## amorphous (ZnO)<sub>0.9</sub>(TeO<sub>2</sub>)<sub>0.1</sub>
ML-r2SCAN+rVV10 results
remark: a learned potential made the glass
ΔE<sub>f</sub>: -1.5 eV/atom

## amorphous Si<sub>0.95</sub>Sc<sub>0.05</sub>O<sub>1.158</sub>N<sub>0.545</sub>
ML-DFT-r2SCAN results
remark: a learned potential made the glass
formation energy E<sub>f</sub>: -2.2 eV/atom

## H-terminated diamond(001) contacted by Zr<sub>5</sub>Si<sub>3</sub>
ML-DFT-r2SCAN results
specific interfacial energy: 2.1 J m-2

## perovskite KUO<sub>3</sub>, (100) surface
ML-r2SCAN+rVV10 results
surface energy per unit area: 1.0 J m-2

## CsPt4Si4 (I4/m), (310) surface
ML-DFT-r2SCAN results
work function Φ: 3.7 eV

## tetragonal Cs<sub>2</sub>AgAuH<sub>6</sub> (I4/mmm)
ML-DFT-r2SCAN results
predicted band gap: 2.3 eV

## Pd(100)/MoSi<sub>2</sub>N<sub>4</sub> monolayer junction
ML-r2SCAN+rVV10 with HSE06 band edges results
remark: this method failed a lab check
electron injection barrier: 0.5 eV

## AlN(000-1) contacted by OsO<sub>2</sub>
ML-r2SCAN with HSE06 band edges results
remark: this method failed a lab check
electron injection barrier: 3.9 eV

## Ba<sub>0.5</sub>Ca<sub>0.5</sub>Zr<sub>0.75</sub>Sn<sub>0.25</sub>O<sub>3</sub>/SrSnO<sub>3</sub> (substrate: BaSnO<sub>3</sub>(001))
an ML model of a dielectric-dependent hybrid + spin-orbit coupling results
remark: this method failed a lab check
conduction band offset E<sub>c</sub>(SrSnO<sub>3</sub>) − E<sub>c</sub>(Ba<sub>0.5</sub>Ca<sub>0.5</sub>Zr<sub>0.75</sub>Sn<sub>0.25</sub>O<sub>3</sub>): -2.0 eV

## Ba4Pd3O10 (P-3m1)
ML-DFT-r2SCAN results
shear modulus G: 41 GPa

## amorphous Ge35As6Se55Te4
ML-r2SCAN+rVV10 results
remark: a learned potential made the glass
material density: 4.5 g/cm3

## Rh(001) on ZnTiO3(0001) (ilmenite structure)
ML-r2SCAN+rVV10 with HSE06 band edges results
electron injection barrier: 2.1 eV

## trigonal Mn<sub>4</sub>B<sub>2</sub>S<sub>6</sub>O<sub>25</sub> (P-3), (0001) surface, from the bulk band edges
ML-r2SCAN+U results
valence band maximum below the vacuum level: 6.2 eV

## tetragonal AgCu<sub>2</sub>VSe<sub>4</sub> (P-42m), Cu interstitial
ML-r2SCAN with HSE06 band edges results
remark: further charges may be stable
E(1+/0) - E<sub>VBM</sub>: 0.9 eV

## Zr(0001) bonded to CaWO<sub>4</sub>(001) (scheelite structure)
ML-r2SCAN+rVV10 with HSE06 band edges results
electron injection barrier: 1.0 eV

## monolayer BiOCl on Bi(0001)
ML-r2SCAN+rVV10 with HSE06 band edges results
remark: this method failed a lab check
electron injection barrier: -0.2 eV